Machine-learning estimates, not calculations

F-43m InP(110) on I-42d ZnSiAs2(101) by ML-r2SCAN+rVV10 => work of separation W_sep 0.9 J m⁻²
orthorhombic ZnO2H2(001) on a monoclinic Te2O5(100) substrate by ML-r2SCAN+rVV10 => work of separation W_sep 1.3 J m⁻²
cubic Au(100) on a hexagonal CaAgP(10-10) substrate by ML-r2SCAN+rVV10 (remark: this method failed a lab check: work of separation) => work of separation W_sep 2.1 J m⁻²
Fd-3m NdPt2(111) on P-31m Ta2N(0001) by ML-r2SCAN+rVV10 => work of separation W_sep 4.2 J m⁻²
Pnma Pt2Ge3(201) on Pm-3m Ni3Si(100) by ML-r2SCAN+rVV10 => work of separation W_sep 3.9 J m⁻²
R3m NiS(11-20) on Fm-3m Cu(110) by ML-r2SCAN+rVV10 => work of separation W_sep 2.2 J m⁻²
tetragonal TiAl(101) on an orthorhombic BaTiO3(100) substrate by ML-r2SCAN+rVV10 (remark: this method failed a lab check: work of separation) => work of separation W_sep 2.2 J m⁻²
tetragonal MnPt(001) on a cubic TaIr3(111) substrate by ML-r2SCAN+rVV10 => work of separation W_sep 4.7 J m⁻²
orthorhombic PtO2(010) on an orthorhombic Ta3N5(023) substrate by ML-r2SCAN+rVV10 => work of separation W_sep 1.7 J m⁻²
tetragonal BaNb4O6(001) on a trigonal CaZn2As2(0001) substrate by ML-r2SCAN+rVV10 (remark: this method failed a lab check: work of separation) => work of separation W_sep 0.8 J m⁻²
film of Zn(0001) on LaGaO3(120) (orthorhombic perovskite type) by ML-r2SCAN+rVV10 (remark: this method failed a lab check: a work of adhesion's change between two substrates) => work of separation W_sep 0.7 J m⁻²
film of Ag(001) on Ti-terminated Ti2SnC(0001) (211 MAX type) by ML-r2SCAN+rVV10 (remark: this method has passed no lab check, and failed one on pairs that react) => work of separation W_sep 3.4 J m⁻²
film of Ag(111) on SrMoO4(001) (scheelite type) by ML-r2SCAN+rVV10 (remark: this method failed a lab check: a work of adhesion's change between two substrates) => work of separation W_sep 0.5 J m⁻²
orthorhombic Ru2Si(001) on an orthorhombic Pd7Se4(110) substrate by ML-r2SCAN+rVV10 => work of separation W_sep 3 J m⁻²
tetragonal Hf3Si2(110) on a cubic BaTe(100) substrate by ML-r2SCAN+rVV10 (remark: this method failed a lab check: work of separation) => work of separation W_sep 1.2 J m⁻²
Fddd TiSi2(111) on I41/amd Sn(110) by ML-r2SCAN+rVV10 => work of separation W_sep 1.4 J m⁻²
La(001) on SiO2(001) (α-cristobalite structure) by ML-r2SCAN+rVV10 (remark: this method failed a lab check: a work of adhesion's change between two substrates) => work of separation W_sep 2.9 J m⁻²
cubic V3Si(111) on a hexagonal TaS2(0001) substrate by ML-r2SCAN+rVV10 => work of separation W_sep 2.9 J m⁻²
cubic DyH2(111) on a cubic SrHg(110) substrate by ML-r2SCAN+rVV10 => work of separation W_sep 1.1 J m⁻²
P63/mmc V2GaC(10-10) on P63mc InN(11-20) by ML-r2SCAN+rVV10 (remark: this method failed a lab check: work of separation) => work of separation W_sep 1.7 J m⁻²
orthorhombic BiNbO4(010) on a monoclinic SnNb2O6(100) substrate by ML-r2SCAN+rVV10 => work of separation W_sep 1.4 J m⁻²
hexagonal V2AlC(0001) on a hexagonal WC(10-10) substrate by ML-r2SCAN+rVV10 => work of separation W_sep 6.4 J m⁻²
P6/mmm ThIr5(10-10) on I-42d AgGaSe2(110) by ML-r2SCAN+rVV10 (remark: this method failed a lab check: work of separation) => work of separation W_sep 2.7 J m⁻²
orthorhombic CaH2(100) on a tetragonal Zr3GeO8(001) substrate by ML-r2SCAN+rVV10 => work of separation W_sep 2 J m⁻²